# A fitted model's guesses for real and hypothetical materials

Ba$_{2}$MnIn$_{2}$WO$_{9}$ (I4/mmm) by ML-r²SCAN+U -> mean electron effective mass 0.86 m_e
C$_{16}$H$_{10}$O$_{6}$ (P2$_{1}$/c) by ML-r²SCAN+rVV10 -> mean electron effective mass 4.4 m_e
Al$_{4}$As$_{2}$Se$_{3}$ (P1) by ML-r²SCAN+rVV10 -> mean electron effective mass 0.37 m_e
TlSnSbO6 (P312) by ML-r²SCAN -> mean electron effective mass 0.174 m_e
Y$_{2}$Zn$_{4}$H$_{4}$Se$_{4}$S (P$\bar{1}$) by ML-r²SCAN -> mean electron effective mass 0.78 m_e
C$_{10}$F$_{14}$MnN$_{4}$O$_{8}$ (P$\bar{1}$) by ML-r²SCAN+rVV10 -> mean electron effective mass 11.1 m_e
B$_{2}$Te$_{2}$O$_{9}$ (R$\bar{3}$) by ML-r²SCAN -> mean electron effective mass 0.71 m_e
C4H7OMoWCl (P-1) by ML-r²SCAN+rVV10 -> mean electron effective mass 7.4 m_e
PtSeS (P$\bar{3}$m1) by ML-r²SCAN+rVV10 -> mean electron effective mass 0.37 m_e
H$_{9}$C$_{10}$NCl (P$\bar{1}$) by ML-r²SCAN+rVV10 -> mean electron effective mass 4.3 m_e
Au$_{2}$(Pt$_{2}$O$_{5}$)(PtO$_{3}$)$_{2}$ (C2/c) by ML-r²SCAN -> mean electron effective mass 1.94 m_e
Sn6SiS8 (F-43m) by ML-r²SCAN -> mean electron effective mass 0.57 m_e
Lu$_{2}$ZrGa$_{2}$O$_{8}$ (Pnma) by ML-r²SCAN -> mean electron effective mass 0.46 m_e
C$_{4}$Li$_{10}$I$_{3}$SrOPb (P2$_{1}$2$_{1}$2$_{1}$) by ML-r²SCAN+rVV10 -> mean electron effective mass 1.83 m_e
BaTiZrO$_{5}$ (C2/c) by ML-r²SCAN -> mean electron effective mass 1.46 m_e
AlCCl$_{6}$ (P$\bar{1}$) by ML-r²SCAN+U -> mean electron effective mass 9.9 m_e